According to ML-DFT-r2SCAN, orthorhombic Tb4Y6Zr5Sn5O35 (space group No. 74) has an effective mass of electrons of 0.6 m₀.
At the ML-r²SCAN with HSE06 band edges level, silicon incorporated on the boron sublattice (SiB) in tetragonal Cu2AlBS4 (space group No. 82) (defect formation energy minimized over growth conditions) (remark: further charges may be stable) shows a formation energy (EF = Eg/2) of 1.3 eV.
According to ML-DFT-HSE06, C26H30Pd2N16O6 (space group P-1) has a predicted band-gap energy of 3.2 eV.
At the ML-DFT-r2SCAN level, Mo3Ru on Al2O3, with 2 O/nm² at the interface (remark: a learned potential made the glass; this method failed a lab check) shows an effective workfunction Φ_eff of 4.3 eV.